Estimated by a model fitted to DFT

According to ML-r2SCAN+rVV10, β-W(110) deposited on Pt(100) has a separation work of 6.18 J/m2. According to ML-r2SCAN+rVV10, TbHg(110) deposited on InNbO4(010) (remark: this method failed a lab check: work of separation) has a separation work of 2.36 J/m2. According to ML-r2SCAN+rVV10, Cmce KO(110) on P42/mnm SnO2(110) has a separation work of 1.56 J/m2. According to ML-r2SCAN+rVV10, P-3m1 SnS2(0001) on Pnma GeS(100) has a separation work of 0.33 J/m2. According to ML-r2SCAN+rVV10, WC(10-10) deposited on MgGeO3(110) (remark: this method failed a lab check: work of separation) has a separation work of 0.82 J/m2. According to ML-r2SCAN+rVV10, LiGa(110) deposited on Sr2Nb5O9(001) has a separation work of 1.22 J/m2. According to ML-r2SCAN+rVV10, Sb(0001) deposited on Al-terminated 211 MAX-type Ti2AlC(0001) (remark: this method has passed no lab check, and failed one on pairs that react) has an ideal work of separation (W_sep) of 0.82 J/m2. According to ML-r2SCAN+rVV10, PtIn2(110) deposited on Hf5Si3(10-10) has a separation work of 3.07 J/m2. At the ML-r2SCAN+rVV10 level, Ge4As2Te7(0001) deposited on CaSO4(100) shows a separation work of 0.25 J/m2. At the ML-r2SCAN+rVV10 level, CuRhO2(01-12) deposited on InF3(10-14) shows a separation work of 1.3 J/m2. At the ML-r2SCAN+rVV10 level, LaRh(001) deposited on YPO4(110) (remark: this method failed a lab check: work of separation) shows a separation work of 0.96 J/m2. According to ML-r2SCAN+rVV10, Pm-3m TaIr3(111) on P21 Te2O5(001) (remark: this method failed a lab check: work of separation) has a separation work of 2.03 J/m2. At the ML-r2SCAN+rVV10 level, P-62m TaN(10-10) on R-3 Mo3Te4(01-12) shows a separation work of 1.52 J/m2. According to ML-r2SCAN+rVV10, P4/nmm PaAs2(001) on P63/mmc Ti3AlC2(0001) has a separation work of 3.1 J/m2. According to ML-r2SCAN+rVV10, Co2MnGa(110) deposited on Mg2Si(111) (remark: this method failed a lab check: work of separation) has a separation work of 1.84 J/m2. At the ML-r2SCAN+rVV10 level, I41/amd Sn(101) on P63/mmc Ru2B3(10-10) shows a separation work of 2.25 J/m2.